C2Sc3Te2Zr (P3m1, no. 156) was studied in ML-r2SCAN meta-GGA, where its estimated bandgap equals 0.0 eV.
Within ML-r2SCAN meta-GGA, Sr2GaSn (Cmmm) is found to have an estimated bandgap of 0.0 eV.
Within ML-r2SCAN meta-GGA, Al2Cu4La5Zr5 (P-62m, no. 189) is found to have an estimated bandgap of 0.0 eV.
O16PbTi7 (Fmmm, no. 69) was studied in ML-r²SCAN+rVV10, where its estimated bandgap equals 2.0 eV.
Ca3MoO9SnZn (R-3c, no. 167) was studied in ML-r²SCAN+U, where its estimated bandgap equals 2.5 eV.
Within ML-r²SCAN+U, Ga6NiO32V8Zn (P3, no. 143) is found to have an estimated bandgap of 1.3 eV.
Within ML-r2SCAN meta-GGA, AgB6In2Mg4Ru (Pbam, no. 55) is found to have an estimated bandgap of 0.0 eV.
Within ML-r2SCAN meta-GGA, Zn2I5Cl (P21/m) is found to have an estimated bandgap of 1.8 eV.
GaInO5Ti (P2_1, no. 4) was studied in ML-r2SCAN meta-GGA, where its estimated bandgap equals 3.1 eV.
Within ML-r2SCAN meta-GGA, Ge4Ta3Zr2 (P2_1/c, no. 14) is found to have an estimated bandgap of 0.0 eV.
Within ML-r²SCAN+rVV10, AgV2Te4 (I41/amd) is found to have an estimated bandgap of 0.0 eV.
Within ML-r2SCAN meta-GGA, NiW23N48 (P1) is found to have an estimated bandgap of 0.2 eV.